Surrogate-model predictions

Task: estimate the surrogate HSE06 result for Be on Zn's site next to K on In's site in InGaZnO4 (P2/m) (an ordered alloy).
Answer: association energy (positive if bound) for Be<sub>Zn</sub> (q = 0) + K<sub>In</sub> (q = +1) -> (Be<sub>Zn</sub>-K<sub>In</sub>) (q = +1) 0.82 eV

Q: What does surrogate HSE06 give for C substituting for O adjacent to an Al interstitial (C<sub>O</sub>–Al<sub>i</sub>) in theta-Al<sub>2</sub>O<sub>3</sub>?
A: The association energy (positive if bound) for C<sub>O</sub> (q = +2) + Al<sub>i</sub> (q = +3) -> (C<sub>O</sub>-Al<sub>i</sub>) (q = +5) is -1.53 eV.

Q: What does ML-estimated HSE06 give for C substituting for O adjacent to a Co interstitial (C<sub>O</sub>–Co<sub>i</sub>) in bixbyite In<sub>2</sub>O<sub>3</sub>?
A: The association energy (positive if bound) for C<sub>O</sub> (q = +5) + Co<sub>i</sub> (q = +2) -> (C<sub>O</sub>-Co<sub>i</sub>) (q = +7) is -2.76 eV.

Q: What does ML-HSE06 give for La substituting for Al adjacent to a C interstitial (La<sub>Al</sub>–C<sub>i</sub>) in AlAs?
A: The association energy (positive if bound) for La<sub>Al</sub> (q = 0) + C<sub>i</sub> (q = +1) -> (La<sub>Al</sub>-C<sub>i</sub>) (q = +1) is 0.46 eV.

Task: estimate the surrogate HSE06 result for F substituting for S adjacent to Re substituting for Zn (F<sub>S</sub>–Re<sub>Zn</sub>) in sphalerite (ZnS).
Answer: association energy (positive if bound) for F<sub>S</sub> (q = +1) + Re<sub>Zn</sub> (q = 0) -> (F<sub>S</sub>-Re<sub>Zn</sub>) (q = +1) 0.53 eV

Q: What does estimated HSE06 give for N substituting for O adjacent to W substituting for Zr (N<sub>O</sub>–W<sub>Zr</sub>) in monoclinic ZrO<sub>2</sub> (P2<sub>1</sub>/c)?
A: The association energy (positive if bound) for Fermi level at the conduction band minimum is -0.08 eV.

Task: estimate the ML-HSE06 result for B on Ge's site next to Sc on Si's site in zinc-blende SiGe (F-43m) (an ordered alloy).
Answer: association energy (positive if bound) for neutral defects -0.04 eV

Task: estimate the ML-predicted HSE06 result for As on N's site next to a vacancy of N in Si2N2O (Cmc21).
Answer: association energy (positive if bound) for As<sub>N</sub> (q = 0) + V<sub>N</sub> (q = -1) -> (As<sub>N</sub>-V<sub>N</sub>) (q = -1) 1.21 eV

Q: What does ML-estimated HSE06 give for As substituting for N adjacent to W substituting for Ga (As<sub>N</sub>–W<sub>Ga</sub>) in GaN?
A: The association energy (positive if bound) for As<sub>N</sub> (q = 0) + W<sub>Ga</sub> (q = +1) -> (As<sub>N</sub>-W<sub>Ga</sub>) (q = +1) is 0.51 eV.

Q: What does estimated HSE06 give for Mg on Ga's site next to Zr on Ga's site in zinc-blende GaAs (F-43m)?
A: The association energy (positive if bound) for Mg<sub>Ga</sub> (q = -1) + Zr<sub>Ga</sub> (q = +1) -> (Mg<sub>Ga</sub>-Zr<sub>Ga</sub>) (q = 0) is 0.3 eV.

Task: estimate the ML-HSE06 result for C substituting for O adjacent to Se substituting for O (C<sub>O</sub>–Se<sub>O</sub>) in hexagonal La<sub>2</sub>O<sub>3</sub> (P-3m1).
Answer: association energy (positive if bound) for C<sub>O</sub> (q = -2) + Se<sub>O</sub> (q = 0) -> (C<sub>O</sub>-Se<sub>O</sub>) (q = -2) 0.32 eV

Task: estimate the ML-estimated HSE06 result for O substituting for N adjacent to Re substituting for B (O<sub>N</sub>–Re<sub>B</sub>) in c-BN.
Answer: association energy (positive if bound) for Fermi level at the valence band maximum -1.83 eV

Task: estimate the ML-HSE06 result for Sc substituting for Zn adjacent to a Se monovacancy (Sc<sub>Zn</sub>–V<sub>Se</sub>) in ZnSe.
Answer: association energy (positive if bound) for Sc<sub>Zn</sub> (q = +1) + V<sub>Se</sub> (q = 0) -> (Sc<sub>Zn</sub>-V<sub>Se</sub>) (q = +1) 0.34 eV

Task: estimate the ML-predicted HSE06 result for Nb substituting for Hf adjacent to Zr substituting for Hf (Nb<sub>Hf</sub>–Zr<sub>Hf</sub>) in m-HfO<sub>2</sub>.
Answer: association energy (positive if bound) for Nb<sub>Hf</sub> (q = -1) + Zr<sub>Hf</sub> (q = 0) -> (Nb<sub>Hf</sub>-Zr<sub>Hf</sub>) (q = -1) 0.02 eV

Task: estimate the ML-estimated HSE06 result for Lu substituting for Si adjacent to S substituting for O (Lu<sub>Si</sub>–S<sub>O</sub>) in α-quartz SiO<sub>2</sub>.
Answer: association energy (positive if bound) for Lu<sub>Si</sub> (q = -1) + S<sub>O</sub> (q = 0) -> (Lu<sub>Si</sub>-S<sub>O</sub>) (q = -1) 0.39 eV

Task: estimate the ML-predicted HSE06 result for O substituting for C adjacent to Sn substituting for Si (O<sub>C</sub>–Sn<sub>Si</sub>) in 4H-SiC.
Answer: association energy (positive if bound) for O<sub>C</sub> (q = +1) + Sn<sub>Si</sub> (q = 0) -> (O<sub>C</sub>-Sn<sub>Si</sub>) (q = +1) 0.76 eV

Q: What does surrogate HSE06 give for Be substituting for Y adjacent to Ca substituting for Y (Be<sub>Y</sub>–Ca<sub>Y</sub>) in cubic Y<sub>2</sub>O<sub>3</sub> (Ia-3)?
A: The association energy (positive if bound) for Be<sub>Y</sub> (q = +1) + Ca<sub>Y</sub> (q = 0) -> (Be<sub>Y</sub>-Ca<sub>Y</sub>) (q = +1) is 1.07 eV.

Task: estimate the ML-predicted HSE06 result for N substituting for O adjacent to Y substituting for Mg (N<sub>O</sub>–Y<sub>Mg</sub>) in MgO.
Answer: association energy (positive if bound) for N<sub>O</sub> (q = 0) + Y<sub>Mg</sub> (q = +1) -> (N<sub>O</sub>-Y<sub>Mg</sub>) (q = +1) 0.08 eV

Task: estimate the ML-predicted HSE06 result for Ga substituting for Ti adjacent to Se substituting for O (Ga<sub>Ti</sub>–Se<sub>O</sub>) in rutile TiO<sub>2</sub>.
Answer: association energy (positive if bound) for neutral defects 1 eV

Task: estimate the ML-estimated HSE06 result for Cl substituting for O adjacent to P substituting for O (Cl<sub>O</sub>–P<sub>O</sub>) in ZnO.
Answer: association energy (positive if bound) for neutral defects 1.54 eV

Task: estimate the ML-predicted HSE06 result for Al substituting for Zr adjacent to a C interstitial (Al<sub>Zr</sub>–C<sub>i</sub>) in zircon (ZrSiO<sub>4</sub>).
Answer: association energy (positive if bound) for Al<sub>Zr</sub> (q = -1) + C<sub>i</sub> (q = +1) -> (Al<sub>Zr</sub>-C<sub>i</sub>) (q = 0) 1.63 eV

Q: What does estimated HSE06 give for Mg substituting for In adjacent to Sn substituting for In (Mg<sub>In</sub>–Sn<sub>In</sub>) in CuAu-I ordered In<sub>0.5</sub>Ga<sub>0.5</sub>As (P-4m2) (atomically ordered alloy)?
A: The association energy (positive if bound) for Mg<sub>In</sub> (q = -1) + Sn<sub>In</sub> (q = +1) -> (Mg<sub>In</sub>-Sn<sub>In</sub>) (q = 0) is 0.24 eV.

Q: What does surrogate HSE06 give for F at a substitutional site adjacent to In at a substitutional site (F<sub>Ge</sub>–In<sub>Ge</sub>) in Ge?
A: The association energy (positive if bound) for F<sub>Ge</sub> (q = +2) + In<sub>Ge</sub> (q = -1) -> (F<sub>Ge</sub>-In<sub>Ge</sub>) (q = +1) is 1.69 eV.

Task: estimate the ML-predicted HSE06 result for P on C's site next to interstitial N in C (Fd-3m).
Answer: association energy (positive if bound) for P<sub>C</sub> (q = +1) + N<sub>i</sub> (q = -1) -> (P<sub>C</sub>-N<sub>i</sub>) (q = 0) 1.84 eV